Estimated by a model fitted to DFT

Compound; Space group; System; Theory; Remark; Result
Cu2O; Pn-3m; W migration by the interstitial mechanism, cuprite, charge +1; ML-HSE06; -; migration barrier 0.91 eV
ferroelectric orthorhombic HfO2; -; selenium at the oxygen position complexed with a native oxygen interstitial; ML-estimated HSE06; -; E_bind (energy released on pairing) for (Se_O–O_i) (q = 0) from Se_O (q = 0) + O_i (q = 0) 1.28 eV
4H-SiC; -; gold at the silicon position complexed with iron at the silicon position; estimated HSE06; shallow levels aren't counted; (3-/2-) triple acceptor level above the valence band 2.36 eV
m-ZrO2; -; barium at the zirconium position complexed with gallium at the zirconium position; surrogate HSE06; -; E_bind (energy released on pairing) for neutral pair from neutral constituents 1.72 eV
zinc-blende InP; F-43m, No. 216; manganese at an interstitial site complexed with manganese at an interstitial site; ML-estimated HSE06; shallow levels aren't counted; (1+/2+) double donor level above the valence band 0.78 eV
Si2N2O; Cmc21; Co migration by the interstitial mechanism, orthorhombic, charge +2; surrogate r2SCAN; -; migration barrier 0.47 eV
zinc-blende GaAs; F-43m; In on Ga's site next to interstitial Cr; estimated HSE06; shallow levels aren't counted; (1+/2+) double donor level above the valence band 0.11 eV
h-BN; P63/mmc, No. 194; chlorine at the nitrogen position complexed with a nitrogen-on-boron antisite; ML-estimated HSE06; shallow levels aren't counted; (0/1+) donor level above the valence band 3.58 eV
wurtzite GaN; P63mc; Si on Ga's site next to interstitial Li; ML-HSE06; -; E_bind (energy released on pairing) for (Si_Ga–Li_i) (q = +2) from Si_Ga (q = +1) + Li_i (q = +1) -0.5 eV
CaF2; Fm-3m; Be on Ca's site next to interstitial Mn; estimated HSE06; -; E_bind (energy released on pairing) for neutral pair from neutral constituents 1.38 eV
tetragonal SrTiO3; I4/mcm; vacancy of O next to interstitial N; estimated HSE06; -; E_bind (energy released on pairing) for neutral pair from neutral constituents 1.91 eV
wurtzite AlN; P63mc; Re on Al's site next to Si on Al's site; surrogate HSE06; shallow levels aren't counted; (1+/2+) double donor level above the valence band 2.75 eV
anatase TiO2; -; titanium-vacancy-assisted migration of titanium-site iron, q=-3; surrogate HSE06; -; migration barrier 2.25 eV
ZrSiO4; I41/amd; As migration by the interstitial mechanism, zircon-type, charge +3; ML-predicted HSE06; -; migration barrier 1.32 eV
CdTe; F-43m; Ca migration by the interstitial mechanism, zinc-blende, charge +2; surrogate r2SCAN; -; migration barrier 0.9 eV
tetragonal GeO2; -; magnesium at the germanium position complexed with iron at an interstitial site; estimated HSE06; -; E_bind (energy released on pairing) for (Mg_Ge–Fe_i) (q = -1) from Mg_Ge (q = -2) + Fe_i (q = +1) 1.39 eV
theta-Al2O3; -; beryllium at an interstitial site complexed with nitrogen at an interstitial site; ML-HSE06; shallow levels aren't counted; (2+/3+) triple donor level above the valence band 0.91 eV
rhombohedral LaAlO3; R-3c; Sn on La's site next to interstitial Cr; surrogate HSE06; shallow levels aren't counted; (1-/0) acceptor level above the valence band 4.26 eV
alpha-quartz SiO2; P3221, No. 154; sulfur at the oxygen position complexed with tellurium at the oxygen position; estimated HSE06; shallow levels aren't counted; (1+/2+) double donor level above the valence band 1.78 eV
cubic In2O3; -; oxygen vacancy defect complexed with carbon at an interstitial site; surrogate HSE06; -; E_bind (energy released on pairing) for (Vac_O–C_i) (q = +2) from Vac_O (q = +2) + C_i (q = 0) 1.35 eV
CuAu-type In0.5Ga0.5As; -; boron at the gallium position complexed with tungsten at the indium position, ordered alloy phase; ML-predicted HSE06; shallow levels aren't counted; (1+/2+) double donor level above the valence band 0.27 eV
diamond cubic Si; Fd-3m, No. 227; sodium at an interstitial site complexed with a native silicon interstitial; surrogate HSE06; shallow levels aren't counted; (0/1+) donor level above the valence band 0.64 eV
diamond-cubic C; -; interstitial vanadium diffusion, q=-1; ML-r2SCAN; -; migration barrier 3.27 eV
ordered Hf0.5Zr0.5O2; Pc, No. 7; nitrogen at the oxygen position complexed with zinc at the zirconium position, ordered alloy phase; ML-estimated HSE06; shallow levels aren't counted; (2+/3+) triple donor level above the valence band 1.57 eV
β-Ga2O3; -; interstitial iodine (I_i) diffusion, q=+1; ML-predicted r2SCAN; -; migration barrier 0.3 eV
zinc-blende ZnTe; -; interstitial cobalt (Co_i) diffusion, q=0; estimated HSE06; -; migration barrier 0.28 eV
La2O3; P-3m1; Re migration by the vacancy mechanism, hexagonal, on La's site, paired with a vacancy of La, charge -3; estimated HSE06; -; migration barrier 1.95 eV
periclase (MgO); -; hydrogen at an interstitial site complexed with sodium at an interstitial site; ML-HSE06; -; E_bind (energy released on pairing) for neutral pair from neutral constituents 3.17 eV
rutile SnO2; P42/mnm, No. 136; indium at the tin position complexed with silicon at the tin position; ML-HSE06; -; E_bind (energy released on pairing) for (In_Sn–Si_Sn) (q = -1) from In_Sn (q = -1) + Si_Sn (q = 0) 0.2 eV
zinc-blende Si0.5Ge0.5; F-43m, No. 216; bismuth at the silicon position complexed with platinum at the silicon position, ordered alloy phase; surrogate HSE06; -; E_bind (energy released on pairing) for (Bi_Si–Pt_Si) (q = 0) from Bi_Si (q = +1) + Pt_Si (q = -1) 0.3 eV
beta-Si3N4; P63/m; vacancy of N next to interstitial O; surrogate HSE06; -; E_bind (energy released on pairing) for (Vac_N–O_i) (q = -3) from Vac_N (q = -1) + O_i (q = -2) 0.35 eV
InGaZnO4; P2/m, No. 10; tin at the indium position complexed with zirconium at the zinc position, ordered alloy phase; ML-estimated HSE06; -; E_bind (energy released on pairing) for (Sn_In–Zr_Zn) (q = +3) from Sn_In (q = +1) + Zr_Zn (q = +2) -0.51 eV